ML-r2SCAN+rVV10 gives cubic TaN(100) grown on LaGaO3(001), lattice match 2 (remark: this method failed a lab check) a work of separation per unit area of 2.26 J m-2.